Machine-learning estimates, not calculations

ML-HSE06 run on low quartz (SiO2), one As atom in place of a host O atom and substitutional Se on the O site side by side finished: binding energy of the pair in charge state -1 = 0.5 eV
ML-estimated HSE06 run on monoclinic Ga2O3, S_O-Mn_i pair finished: binding energy (positive if they attract) (between neutral defects) = 0.01 eV
ML-predicted HSE06 run on diamond cubic Si [Fd-3m], single Co interstitial and the Pd-on-Si substitution side by side finished: binding energy (positive if they attract) (Pd_Si(0) + Co_i(+1) → Pd_Si–Co_i(+1)) = 0.6 eV
ML-predicted HSE06 run on hafnon, HfSiO4, Ti on Hf's site next to interstitial Mn finished: binding energy for Ti_Hf(-1) + Mn_i(+1) → Ti_Hf–Mn_i(0) = 1.42 eV
ML-predicted HSE06 run on α-Al2O3, nearest-neighbour pair of C on the O sublattice and Se occupying one O site finished: binding energy for E_F pinned at the valence band's top = -2.36 eV
surrogate HSE06 run on HfZrO4 [Pc], Mg on Zr's site next to Si on Hf's site, an ordered alloy finished: pair binding energy at total charge 0 = 1.31 eV
surrogate HSE06 run on zinc-blende GaAs, Ge replacing a Ga atom next to substitutional S on the As sublattice finished: energy gain upon Ge_Ga(+1) + S_As(+1) + 2 e⁻ → Ge_Ga–S_As(0) = 0.26 eV
ML-predicted HSE06 run on monoclinic HfO2, P_Hf substitutional defect next to the Si-on-Hf substitution finished: binding energy associated with P_Hf(-1) + Si_Hf(-1) → P_Hf–Si_Hf(-2) = 0.5 eV
ML-HSE06 run on germanium, Ga replacing a Ge atom next to Y in place of one Ge atom finished: binding energy of the -2 complex = -0.49 eV
estimated HSE06 run on hexagonal GaN, Be_Ga-Cl_N complex finished: charge-neutral pair binding energy = 4.48 eV
estimated HSE06 run on 2H-MoS2, rhenium at a molybdenum site paired with sulfur on the molybdenum site finished: binding energy for Re_Mo(0) + S_Mo(-1) → Re_Mo–S_Mo(-1) = 0.73 eV
estimated HSE06 run on c-BN, single S atom replacing N and one Cu atom in an interstitial position side by side finished: binding energy (positive if they attract) (S_N(+1) + Cu_i(0) → S_N–Cu_i(+1)) = 0.34 eV
estimated HSE06 run on 4H-SiC, substitutional Sb on the Si sublattice next to a F_i interstitial finished: equilibrium binding energy at the valence band's top = -0.45 eV
surrogate HSE06 run on rhombohedral perovskite LaAlO3, Cl on O's site next to Si on La's site finished: binding energy (positive if they attract) (between neutral defects) = 1.83 eV
ML-estimated HSE06 run on zinc-blende GaP, nearest-neighbour configuration of Ti on the Ga sublattice and N substituting for P finished: complex binding energy for total charge +1 = 0.09 eV
estimated HSE06 run on romarchite (SnO), N interstitial next to a single Sr atom replacing Sn finished: energy lowering upon pairing, Sr_Sn(0) + N_i(-1) → Sr_Sn–N_i(-1) = 0.28 eV
ML-predicted HSE06 run on bixbyite In2O3 [Ia-3], Br on O's site next to Ca on In's site finished: binding energy with pair and constituents neutral = 2.61 eV
ML-estimated HSE06 run on zinc-blende BAs, first-neighbour pair formed by the Mg-on-B substitution and the Y_B substitutional defect finished: binding energy (positive if they attract) (Mg_B(-1) + Y_B(0) + h⁺ → Mg_B–Y_B(0)) = 0.29 eV
estimated HSE06 run on rutile GeO2, nearest-neighbor pair of titanium at a germanium site and a barium atom occupying a germanium site finished: binding energy of the neutral pair = 0.46 eV
surrogate HSE06 run on hexagonal La2O3, nearest-neighbour pair of the Cl_i defect and a single C atom replacing O finished: binding energy (positive if they attract) (C_O(-2) + Cl_i(-1) → C_O–Cl_i(-3)) = 0.13 eV
surrogate HSE06 run on InGaZnO4 [P2/m], complex of Re replacing an In atom and Zn substituting for Ga, an ordered alloy finished: charge-conserving binding energy for Re_In(+3) + Zn_Ga(-1) → Re_In–Zn_Ga(+2) = 0.95 eV
ML-estimated HSE06 run on diamond, substitutional N on the C site adjacent to interstitial Co finished: binding energy of the neutral pair = 2.88 eV
ML-predicted HSE06 run on wurtzite ZnO, chlorine in place of one oxygen atom paired with a copper interstitial finished: binding energy in the neutral charge state = -0.44 eV
estimated HSE06 run on zinc-blende InP, Ga substituting for P as a nearest neighbour of Ga occupying one P site finished: association energy for Ga_P(0) + Ga_P(0) → Ga_P–Ga_P(0) = 0.85 eV
estimated HSE06 run on CuAu-I ordered InGaAs2 [P-4m2], Mg_In-Zn_Ga pair, an ordered alloy finished: binding energy at E_F = the valence band's top = -0.07 eV
ML-HSE06 run on wurtzite AlN [P63mc], Zn on Al's site next to Zn on Al's site finished: pair binding energy at total charge -2 = -0.6 eV
estimated HSE06 run on cuprite Cu2O, nearest-neighbour configuration of Te occupying one O site and the Na-on-Cu substitution finished: pair binding energy at total charge +2 = 0.59 eV
ML-predicted HSE06 run on monoclinic ZrO2, Cr interstitial and one Li atom in place of a host Zr atom side by side finished: fixed-charge binding energy for Li_Zr(-3) + Cr_i(0) → Li_Zr–Cr_i(-3) = 0.84 eV
ML-estimated HSE06 run on anatase TiO2 [I41/amd], Ge on the Ti sublattice immediately neighbouring an extra N atom between lattice sites finished: complex binding energy with E_F at mid-gap = 0.25 eV
surrogate HSE06 run on zinc-blende GaSb, Mg-on-Ga substitution in the first coordination shell of N at an interstitial site finished: binding energy (positive if they attract) (between neutral defects) = 0.97 eV
ML-estimated HSE06 run on zinc-blende ZnSe, substitutional Ca on the Zn sublattice next to substitutional W on the Zn sublattice finished: binding energy (positive if they attract) (Ca_Zn(0) + W_Zn(0) → Ca_Zn–W_Zn(0)) = 0.14 eV
surrogate HSE06 run on bixbyite Y2O3, nearest-neighbor pair of strontium substituting for yttrium and silicon on the yttrium site finished: binding energy (positive if they attract) (Si_Y(+2) + Sr_Y(-1) → Si_Y–Sr_Y(+1)) = 0.83 eV